Surrogate-model predictions

YPd₃ (100)/Co₂MnSi (110) interface / ML-estimated r2SCAN+rVV10 / W_sep: 3.6 J m-2
LaPb₃ (100)/RuAl (111) interface / ML-estimated r2SCAN+rVV10 / W_sep: 3.18 J m-2
P-43m Cu3TaTe4(110) on F-43m ZnTe(100) / ML-estimated r2SCAN+rVV10 / W_sep: 0.52 J m-2
R-3m Ti5Al2C3(0001) on Cmcm Pd3S(111) / ML-estimated r2SCAN+rVV10 / W_sep: 4.52 J m-2
TaAs (101)/TiRu (100) interface / ML-estimated r2SCAN+rVV10 / W_sep: 4.14 J m-2
SrPd₅ (101̄0)/Pt₂Si (101) interface / ML-estimated r2SCAN+rVV10 / W_sep: 3.09 J m-2
Pt₃Si (101̄)/Pa (101) interface / ML-estimated r2SCAN+rVV10 / W_sep: 5 J m-2
RbTmS₂ (101̄1)/ThNiSn (110) interface / ML-estimated r2SCAN+rVV10 / W_sep: 1.23 J m-2
Pnma HfSi(110) on Fm-3m Ni(100) / ML-estimated r2SCAN+rVV10 / W_sep: 3.98 J m-2
CaCN₂ (011̄2)/NaO (101̄0) interface / ML-estimated r2SCAN+rVV10 / W_sep: 0.77 J m-2
Nb₅Te₄ (110)/TiGa₃ (101) interface / ML-estimated r2SCAN+rVV10 / W_sep: 1.35 J m-2
Pd (001)/β-YF3-type YF₃ (001) / ML-estimated r2SCAN+rVV10 (remark: this method failed a lab check: a work of adhesion's change between two substrates) / W_sep: 0.76 J m-2